Surrogate-model predictions

wurtzite GaN, substitutional Ge on the Ga site paired with the O interstitial at nearest-neighbour distance / ML-estimated HSE06 (remark: shallow levels aren't counted) / +1/-1 level, VBM-referenced 2.19 eV
wurtzite AlN, nearest-neighbor pair of a vacancy on the Al site and In on the Al site / ML-HSE06 (remark: shallow levels aren't counted) / position of the -1/-2 level above the VBM 2.43 eV
MgO in Fm-3m, nearest-neighbour pair of the Mn_i defect and Sc substituting for Mg / ML-estimated HSE06 (remark: shallow levels aren't counted) / thermodynamic charge transition level (+4/+3) from the valence band 1.14 eV
α-quartz SiO2, Ge at a Si site beside Cd substituting for Si / ML-HSE06 (remark: shallow levels aren't counted) / location of ε(+1/0) above the valence band edge 0.59 eV
rutile GeO2 in P42/mnm, Al on Ge's site next to interstitial F / surrogate HSE06 (remark: shallow levels aren't counted) / thermodynamic charge transition level (0/-1) from the valence band 1.03 eV
monoclinic ZrO2 in P21/c, single N interstitial and As substituting for Zr side by side / ML-HSE06 (remark: shallow levels aren't counted) / position of the -2/-3 level above the VBM 3.91 eV
zinc-blende GaSb, nearest-neighbor pair of N at a Sb site and substitutional Mn on the Ga sublattice / ML-HSE06 (remark: shallow levels aren't counted) / 0/-1 ionization level above the VBM 0.15 eV
diamond, Ge at a C site next to a vacancy on the C site / estimated HSE06 (remark: shallow levels aren't counted) / E(-1/-2) − E_VBM 3.04 eV
HfO2 (hafnium(IV) oxide) in Pca21, defect pair of a vanadium interstitial and a hafnium vacancy / ML-predicted HSE06 (remark: shallow levels aren't counted) / transition level above valence band (-2/-3) 4.4 eV
cubic In2O3, defect pair of the H interstitial and the vanadium interstitial / surrogate HSE (remark: shallow levels aren't counted) / transition level above valence band (+3/+2) 1.93 eV
litharge-type SnO, Li_Sn-Li_Sn pair / ML-estimated HSE06 (remark: shallow levels aren't counted) / transition level for 0/-1 relative to the VBM 0.07 eV
rhombohedral LaAlO3, 1NN complex of a single Ba atom replacing Al with one Mg atom in place of a host Al atom / ML-predicted HSE06 (remark: shallow levels aren't counted) / ε(+2/+1) above the valence band maximum 0.19 eV